Machine-learning estimates, not calculations

According to ML-estimated DFT-HSE06, a beryllium–chlorine defect pair (Be_i–Cl_C) in 4H-SiC has a binding energy ((Cl_C-Be_i)^+3 formed from Cl_C^+3 + Be_i^0, energy cost of separating the pair) of 0.66 eV.